Estimated by a model fitted to DFT

[surrogate r²SCAN+rVV10] Fd-3m HfW2(100) on Cmc21 Bi2GeO5(110) (remark: this method failed a lab check: work of separation): work of separation = 3.5 J/m²
[surrogate r²SCAN+rVV10] tetragonal GeO2 (101)/rhombohedral SnSb2Te4 (0001): work of separation = 0.29 J/m²
[surrogate r²SCAN+rVV10] cubic La (111)/orthorhombic BaPd (010): work of separation = 1.13 J/m²
[surrogate r²SCAN+rVV10] monoclinic Ni3Sn4 (100)/hexagonal AuSn (10-11): work of separation = 2.24 J/m²